Estimates for ideal, clean interfaces

Q: What does ML-r2SCAN+rVV10 give for Fm-3m Al(111) on P4/nmm AgLaOS(001) (remark: this method failed a lab check: work of separation)?
A: The interface separation energy is 1.63 J/m^2.

Q: What does ML-r2SCAN+rVV10 give for orthorhombic BaZnF4(110) on top of cubic NiO(100)?
A: The interface separation energy is 1.02 J/m^2.